Estimated by a model fitted to DFT

film of monoclinic MoTe2(001) on In(101) | estimated r2SCAN+rVV10 | work of separation: 0.53 J/m²
film of Ti2AlC(0001) on ThN(100) | estimated r2SCAN+rVV10 | work of separation: 2.38 J/m²
film of HfSi2(001) on Pr(0001) | estimated r2SCAN+rVV10 | work of separation: 2.7 J/m²
film of SrRuO3(100) on BiAlO3(11-20) | estimated r2SCAN+rVV10 (remark: this method failed a lab check: work of separation) | work of separation: 3.44 J/m²